ML estimates for materials that may not exist:

crystal & symmetry & functional & density of states effective mass of holes [m_0] \\
\hline
Mn(SH)$_2$ & P-3m1, no. 164 & ML-r2SCAN+U+rVV10 & 2.85 \\